Surrogate-model predictions

ML-r²SCAN+rVV10 run on I4/m Ti4O5(001) on a P42/mnm magnesium tantalate (100) substrate (remark: this method failed a lab check: work of separation) finished: interfacial work of separation = 1.42 J/m²
ML-r²SCAN+rVV10 run on Pm-3m Ti3InN(110) on R-3m Ge4As2Te7(0001) (remark: this method failed a lab check: work of separation) finished: interfacial work of separation = 2.5 J/m²
ML-r²SCAN+rVV10 run on P-421m BaSe3(100) on R-3m Bi2Se3(0001) finished: interfacial work of separation = 0.3 J/m²
ML-r²SCAN+rVV10 run on P4/mmm platinum manganese (110) on a F-43m aluminum phosphide (110) substrate (remark: this method failed a lab check: work of separation) finished: interfacial work of separation = 2.07 J/m²
ML-r²SCAN+rVV10 run on P4/mmm TiAlN2(001) [rock salt (100)] on a Fm-3m terbium monotelluride (100) substrate finished: interfacial work of separation = 1.14 J/m²
ML-r²SCAN+rVV10 run on P-6m2 niobium nitride (10-10) on a F-43m indium phosphide (100) substrate (remark: this method failed a lab check: work of separation) finished: interfacial work of separation = 1.25 J/m²
ML-r²SCAN+rVV10 run on Pm-3m SmRh(100) on a Pnnm OsAs2(101) substrate (remark: this method failed a lab check: work of separation) finished: interfacial work of separation = 3.35 J/m²
ML-r²SCAN+rVV10 run on P-3m1 TiTe2(0001) on Fm-3m RbCl(100) (remark: this method failed a lab check: work of separation) finished: interfacial work of separation = 0.2 J/m²
ML-r²SCAN+rVV10 run on Fddd Sc2Se3(001) on R3m RbIO3(11-20) finished: interfacial work of separation = 0.69 J/m²
ML-r²SCAN+rVV10 run on I41/amd dimolybdenum nitride (001) on a Pnma nickel germanide (011) substrate finished: interfacial work of separation = 2.47 J/m²
ML-r²SCAN+rVV10 run on Pd(001) on K-ended KMgF3(001) (cubic perovskite structure) (remark: this method failed a lab check: a work of adhesion's change between two substrates) finished: interfacial work of separation = 0.42 J/m²
ML-r²SCAN+rVV10 run on P63/mmc TlInS2(0001) on P63mc MgTe(10-10) finished: interfacial work of separation = 0.24 J/m²
ML-r²SCAN+rVV10 run on Im-3m Na(110) on R-3m LaCuO2(01-12) (remark: this method failed a lab check: work of separation) finished: interfacial work of separation = 0.54 J/m²
ML-r²SCAN+rVV10 run on Fm-3m rubidium chloride (110) on a R-3c iron borate (10-11) substrate finished: interfacial work of separation = 0.48 J/m²
ML-r²SCAN+rVV10 run on Fddd TiSi2(111) on Im-3m W(110) finished: interfacial work of separation = 4.1 J/m²
ML-r²SCAN+rVV10 run on R3m nickel(II) sulfide (10-11) on a Pnma nickel monosilicide (111) substrate finished: interfacial work of separation = 1.94 J/m²
ML-r²SCAN+rVV10 run on R-3m PtCoO2(0001) on a P4/nmm Ta2Se(001) substrate finished: interfacial work of separation = 2.63 J/m²
ML-r²SCAN+rVV10 run on Fm-3m LaMg3(111) on a Fm-3m zirconium dodecaboride (111) substrate finished: interfacial work of separation = 4.22 J/m²
ML-r²SCAN+rVV10 run on Cmcm zirconium pentatelluride (010) on a Pm-3n Nb3Au(100) substrate finished: interfacial work of separation = 1.98 J/m²
ML-r²SCAN+rVV10 run on P42/mnm molybdenum dioxide (101) on an Im-3m vanadium(110) substrate finished: interfacial work of separation = 4.6 J/m²
ML-r²SCAN+rVV10 run on Fm-3m palladium(110) on a P4/mmm BaNb4O6(001) substrate finished: interfacial work of separation = 1.86 J/m²
ML-r²SCAN+rVV10 run on P-31c Ti3O(0001) on Pm-3m TiRe(110) finished: interfacial work of separation = 5.1 J/m²
ML-r²SCAN+rVV10 run on Fm-3m Co2MnGa(110) on Im-3m V(110) finished: interfacial work of separation = 5.3 J/m²
ML-r²SCAN+rVV10 run on P21/m Pt6Si5(001) on I4/mmm TiAl3(101) finished: interfacial work of separation = 3.83 J/m²